TcAlLaSrO₆ in P2/m; ML-r2SCAN+U; conduction-band effective mass 2.1 m0
silver antimony sulfide in C2/c, Sr-for-Ag substitution; ML-r2SCAN with HSE06 band edges (remark: further charges may be stable); (+1/0) charge transition level above the VBM 1.8 eV